Estimates, from a fitted model

For each compound: ML-estimated atomic volume [Å³ per atom]; ML-estimated shear modulus [gigapascals]; ML-estimated elastic modulus [GPa]; ML-estimated formation enthalpy [eV atom⁻¹]
Rb4Sn3O14: 16.95 18.1 46 -1.24
EuSi2RhF4: 15.63 30.9 78 -2.68
Zn0.96Cd0.04As2: 23.4 30.1 79 -0.23
Ru0.9Mo0.1O2: 10.51 95 250 -1.19
SnAg2SrSe4: 26.5 14.3 37 -0.78
Sn2PO3F: 17.24 14.6 34 -1.98
Au3Sn6La17 (P31m, trigonal): 32.3 20.7 56 -0.67
Sn3Lu5Cl: 24.8 39.2 100 -0.99